Estimates for ideal, clean interfaces

1. orthorhombic ZnGeN₂ (100) on top of trigonal La₂O₂S (011̄1): ML-r2SCAN+rVV10 work of separation W_sep 1.5 J m-2
2. cubic Sc₃InN (111) on top of cubic CoSi (111): ML-r2SCAN+rVV10 work of separation W_sep 4.2 J m-2